At the ML-DFT-r2SCAN level, the Ti2N/3C-SiC(100) contact shows a γ_int of 1.66 J/m².
According to ML-DFT-r2SCAN, the PtSb/In2AsP(001) contact has a γ_int of 0.58 J/m².
At the ML-DFT-r2SCAN level, the Sc5Sn3/ZnTe(110) contact shows a γ_int of -0.34 J/m².
At the ML-DFT-r2SCAN level, the LaIr5/AlGaN2(0001) contact shows a γ_int of 0.46 J/m².